Machine-learning estimates for known or invented materials (not first-principles results):

crystal & symmetry & system & method & remark & result \\
\hline
GdAl3O6 & #12 & - & ML-r²SCAN, with HSE06's ε∞ & - & static permittivity 10.2 \\
a-HfO2 with a Ta3Zr metal gate, with 4.5 O/nm² at the interface & - & - & ML-r²SCAN & a learned potential made the glass; this method failed a lab check & effective work function 3.73 eV \\
YGe3 & #63 & - & ML-r²SCAN, quasi-harmonic to first order & - & mean linear thermal expansion at 300 K by r2SCAN 15.0 10⁻⁶/K \\
Sr2Mg4Zn3Sb3AsP2 & P-1 & - & ML-r²SCAN+rVV10 & - & hole mass 0.40 m_e \\
melt-quenched amorphous Pb9Ge6Te42Se43 & - & - & ML-r²SCAN+rVV10 & a learned potential made the glass & density 5.36 g/cm³ \\
amorphous Sr53Ga30Sn11Ge6 oxide & - & - & ML-r²SCAN+rVV10 & a learned potential made the glass & density 4.89 g/cm³ \\
Hf4CaC2 & #63 & - & ML-r²SCAN & - & plasma energy in r2SCAN 2.93 eV \\
Y3Si5 on AlN(000-1) & - & - & ML-r²SCAN & - & interface energy 1.40 J/m² \\
BiNbO4 (bismuth niobate) & #88 & migration of the bismuth vacancy, ion charge: 3, path: the easiest & ML-r²SCAN on a learned potential's paths & - & migration barrier 2.66 eV \\
Ba5Co4 (112) & #14 & - & ML-r²SCAN & - & surface energy 0.35 J/m² \\
KSb & #14 & Au_Sb & ML-DD-RSH-CAM & further charges may be stable & transition level above valence band (+1/0) 0.28 eV \\
Ta2VFe & #14 & - & ML-GGA-PBEsol & - & bulk modulus 231 GPa \\
Nb(110) coating on BN(110) (zinc blende structure) & - & - & ML-r²SCAN+rVV10 with HSE06 band edges & - & electron barrier 3.22 eV \\
β-(Al0.125Ga0.875)2O3/β-Al1.25In0.25Ga0.5O3 interface grown on β-Al0.25In0.25Ga1.5O3(010) & - & - & an ML model of a dielectric-dependent hybrid with spin–orbit coupling & this method failed a lab check & hole barrier from the first layer into the second 0.19 eV \\
Na3NbO4 (sodium orthoniobate) & #13 & - & ML-r²SCAN+rVV10 & - & bulk modulus 83 GPa \\
I-4 Cu2ZnGeTe4(001) on P4/nmm SmSF(001) & - & - & ML-r²SCAN+rVV10 with HSE06 band edges & 4f levels left out & valence offset (film less substrate) 1.91 eV \\